Predictions of a model fitted to DFT for real and hypothetical materials (not simulated directly)

We ran ML-r²SCAN on tetragonal BaAgMg2Ga [I4mm] and found that its resistivity times mean free path along worst axis is 18 ×10⁻¹⁶ Ω m².